Estimated by a model fitted to DFT

{"compound": "IrO2 (101)/Ti5Al2C3 (0001)", "method": "estimated r²SCAN+rVV10", "interface separation energy [J/m²]": 6.5}
{"compound": "PrMg2 (110)/tetragonal ZrO2 (100)", "method": "estimated r²SCAN+rVV10", "remark": "this method failed a lab check: work of separation", "interface separation energy [J/m²]": 1.7}
{"compound": "R-3m YOF(01-12) on P41212 TeO2(110)", "method": "estimated r²SCAN+rVV10", "interface separation energy [J/m²]": 0.6}
{"compound": "PtIn2 (110)/Pd2Ge (11-21)", "method": "estimated r²SCAN+rVV10", "interface separation energy [J/m²]": 2.1}
{"compound": "Sn (100)/Ba5Ta4O15 (0001)", "method": "estimated r²SCAN+rVV10", "remark": "this method failed a lab check: work of separation", "interface separation energy [J/m²]": 0.4}
{"compound": "YSi (001)/ZnSe (111)A", "method": "estimated r²SCAN+rVV10", "remark": "this method failed a lab check: work of separation", "interface separation energy [J/m²]": 1.3}
{"compound": "Nb3Sn (110)/CaF2 (110)", "method": "estimated r²SCAN+rVV10", "remark": "this method failed a lab check: work of separation", "interface separation energy [J/m²]": 1}
{"compound": "ScNiSb (100)/ThCl4 (001)", "method": "estimated r²SCAN+rVV10", "interface separation energy [J/m²]": 0.8}
{"compound": "NiAs (10-10)/KBr (100)", "method": "estimated r²SCAN+rVV10", "remark": "this method failed a lab check: work of separation", "interface separation energy [J/m²]": 0.2}
{"compound": "NdS (100)/Cr2AlC (10-10)", "method": "estimated r²SCAN+rVV10", "interface separation energy [J/m²]": 1.3}
{"compound": "trigonal La2O3 (0001)/Nd2O2S (0001)", "method": "estimated r²SCAN+rVV10", "interface separation energy [J/m²]": 2.1}
{"compound": "TiAl (101)/PtGe (011)", "method": "estimated r²SCAN+rVV10", "interface separation energy [J/m²]": 2.7}
{"compound": "Sn (100)/ScPt (110)", "method": "estimated r²SCAN+rVV10", "interface separation energy [J/m²]": 1.8}
{"compound": "TiIr3 (100)/hexagonal La (0001)", "method": "estimated r²SCAN+rVV10", "interface separation energy [J/m²]": 4.2}
{"compound": "aluminium diboride-structured YB2 (10−11) covered by Au (001)", "method": "estimated r²SCAN+rVV10", "remark": "this method has passed no lab check, and failed one on pairs that react", "work of interfacial separation per unit area [J/m²]": 2.9}
{"compound": "TiB (001)/Cu2CdGeTe4 (110)", "method": "estimated r²SCAN+rVV10", "remark": "this method failed a lab check: work of separation", "interface separation energy [J/m²]": 2.7}
{"compound": "Mo3Ge (110)/Lu2O3 (110)", "method": "estimated r²SCAN+rVV10", "remark": "this method failed a lab check: work of separation", "interface separation energy [J/m²]": 2.3}
{"compound": "Hf (10-10)/ZrPtGe (101)", "method": "estimated r²SCAN+rVV10", "interface separation energy [J/m²]": 4.1}
{"compound": "I41md TaAs(101) on R-3m BaSiF6(11-20)", "method": "estimated r²SCAN+rVV10", "remark": "this method failed a lab check: work of separation", "interface separation energy [J/m²]": 0.3}
{"compound": "PrCd (110)/cubic TaN (100)", "method": "estimated r²SCAN+rVV10", "interface separation energy [J/m²]": 1.9}
{"compound": "VNi3 (001)/NiAs (10-11)", "method": "estimated r²SCAN+rVV10", "interface separation energy [J/m²]": 3.7}
{"compound": "Pm-3n W(110) on Fm-3m VH2(111)", "method": "estimated r²SCAN+rVV10", "interface separation energy [J/m²]": 4}
{"compound": "TiAl (110)/cubic GeTe (110)", "method": "estimated r²SCAN+rVV10", "remark": "this method failed a lab check: work of separation", "interface separation energy [J/m²]": 1.9}
{"compound": "γ-LiAlO2-structured LiAlO2 (100) covered by Os (0001)", "method": "estimated r²SCAN+rVV10", "remark": "this method failed a lab check: a work of adhesion's change between two substrates", "work of interfacial separation per unit area [J/m²]": 0.7}
{"compound": "RuO2 (100)/ZrIr3 (110)", "method": "estimated r²SCAN+rVV10", "interface separation energy [J/m²]": 3.3}
{"compound": "BaMoO3 (100)/Ag (111)", "method": "estimated r²SCAN+rVV10", "interface separation energy [J/m²]": 1.3}
{"compound": "WO3 (001)/Bi2Te3 (0001)", "method": "estimated r²SCAN+rVV10", "interface separation energy [J/m²]": 0.2}
{"compound": "Cmcm NiB(110) on P4/nmm PbClF(001)", "method": "estimated r²SCAN+rVV10", "remark": "this method failed a lab check: work of separation", "interface separation energy [J/m²]": 0.7}
{"compound": "Ni2Si (101)/tetragonal GeO2 (100)", "method": "estimated r²SCAN+rVV10", "remark": "this method failed a lab check: work of separation", "interface separation energy [J/m²]": 1.3}
{"compound": "K (100)/SrZnF4 (001)", "method": "estimated r²SCAN+rVV10", "remark": "this method failed a lab check: work of separation", "interface separation energy [J/m²]": 0.4}
{"compound": "Pm-3m SrHg(110) on P63/mmc Ho(0001)", "method": "estimated r²SCAN+rVV10", "interface separation energy [J/m²]": 1.7}
{"compound": "InGaSb2 (100) [zincblende (110)]/LiBr (110)", "method": "estimated r²SCAN+rVV10", "interface separation energy [J/m²]": 0.2}